compound; symmetry; case; method; remark; result
NbS3 (2L); -; -; ML-r2SCAN+rVV10; this method failed a lab check; work of separation W_sep 0.337 J/m²
Sb2TeS2; R3m; Sb and Te on each other's sites, charge: 0; ML-r2SCAN+rVV10; -; formation energy of a pair of neighbouring anti-site defects 1.06 eV
CaNi12B6; R-3m, rhombohedral; -; ML-r2SCAN, quasi-harmonic to first order; -; r²SCAN orientation-averaged coefficient of linear thermal expansion at 300 K 9.3 ×10⁻⁶ K⁻¹
Cd3Ga2S6; R3; -; ML-r2SCAN+rVV10; -; rigidity modulus 18.0 GPa